## Ge4 Mo1 Pd4 in I4/mmm, no. 139
ML-r2SCAN meta-GGA results
E_f: -0.2 eV per atom

## Ca1 Ge1 N2 in P21/c, no. 14, (20-1) surface plane
ML-r2SCAN meta-GGA results
N2 adsorption energy (r2SCAN): 1.2 eV

## Fe3 O2 Zn1 in P4/mmm, no. 123
ML-r2SCAN meta-GGA results
shear modulus G: 53 GPa

## Pb(111)/SrHfO3(001) (orthorhombic perovskite structure) stack
ML-r2SCAN+rVV10 with HSE06 band edges results
barrier height ΦBn: 2.1 eV

## Co5 La24 Ni4 Sn3 Te6 in Immm, no. 71
ML-r2SCAN meta-GGA results
E_f: -0.7 eV per atom

## O4 Ru1 Sr1 in P21/c, no. 14
ML-HSE06 hybrid DFT results
ion-clamped dielectric constant: 3.7

## As5 Co5 Ta4 in I-4, no. 82, Se atom occupying an As lattice site
ML-r2SCAN with HSE06 band edges results
remark: further charges may be stable
ε(0/1+) − Ev: 1.8 eV

## I41md NbAs(001) on F-43m GaAs(111)A, fit 3
ML-r2SCAN+rVV10 results
remark: this method failed a lab check
interface separation energy: 2.9 J/m2

## Mg1 Ni2 Y1 in Pmma, no. 51, neutral vacancy on the Ni sublattice, Ni-rich
ML-r2SCAN meta-GGA results
E_f: 0.9 eV

## BiGaO3(001) (Pcca)/TbN(100) (Fm-3m) heterostructure
ML-r2SCAN+rVV10 with HSE06 band edges results
remark: 4f levels left out
VBM of BiGaO3 relative to TbN: -1.9 eV

## Cu2 Li1 Se2 in P-4m2, no. 115
ML-r2SCAN meta-GGA results
remark: without LO-TO splitting
ω_max(Γ): 330 cm^-1

## Co2W5N9 in C2/m, neutral N vacancy, N-rich
ML-r2SCAN meta-GGA results
E_f: 1.7 eV

## β-AlIn0.25Ga0.75O3/β-Al0.75In0.5Ga0.75O3, strained to β-Al0.25In0.25Ga1.5O3 (001)
an ML model of a dielectric-dependent hybrid + SOC results
remark: this method failed a lab check
CBM of β-Al0.75In0.5Ga0.75O3 relative to β-AlIn0.25Ga0.75O3: -0.4 eV

## Fe1 K3 Te3 in P21/c, no. 14
ML-r2SCAN+rVV10 results
shear modulus G: 7 GPa

## LuHf2Tl4CoTe7 in Pmn21
ML-r2SCAN+rVV10 results
estimated Eg: 0.4 eV

## Ag3 B1 S3 in C2/c, no. 15, P atom occupying a S lattice site, in the growth limit that most favours this defect
ML-r2SCAN+rVV10 with HSE06 band edges results
remark: further charges may be stable
formation energy with the Fermi level at midgap: 1.3 eV

## Li2 Pd1 Rh3 Sn12 in I41/acd, no. 142
ML-r2SCAN meta-GGA results
ωp: 3.0 eV

## Zn3Co/a-HfO2 gate stack, interfacial oxygen 7 nm⁻²
ML-r2SCAN meta-GGA results
remark: a learned potential made the glass; this method failed a lab check
eWF: 4.6 eV

## Br6 Co1 Cs1 Y1 in P312, no. 149
ML-r2SCAN+U+rVV10 results
hole effective mass: 7 m₀

## BaNbO3(100) (Pm-3m)/TlBiSe2(10-14) (R-3m) interface
ML-r2SCAN+rVV10 with HSE06 band edges results
remark: this method failed a lab check
barrier height ΦBn: -0.8 eV

## H14 N10 O2 in Imm2, no. 44
ML-r2SCAN+rVV10 results
average electron effective mass: 2.7 m₀

## Fe1 Pt1 Ta6 in I4/mmm, no. 139
ML-r2SCAN meta-GGA results
bulk elastic modulus: 218 GPa

## PdCoO2(01-15) (R-3m) on a Sr3P2O8(01-12) (R-3m) substrate
ML-r2SCAN+rVV10 results
remark: this method failed a lab check
interface separation energy: 1.2 J/m2

## Co1 In2 Ni1 O6 in P21/c, no. 14
ML-r2SCAN+U results
E_f: -1.5 eV per atom